Approximate values from a learned model for possibly hypothetical materials (not first-principles results):

Y (0001) on RhSi (001)
functional: ML-r2SCAN+rVV10
remark: this method failed a lab check
reversible work per unit area to separate the interface into two free surfaces: 3.54 J m⁻²

LaIr$_3$B (P-6m2, No. 187)
functional: ML-r2SCAN, quasi-harmonic to first order
direction-averaged linear expansion coefficient α$_L$(300 K) computed with the r2SCAN functional: 7.8 ×10⁻⁶ K⁻¹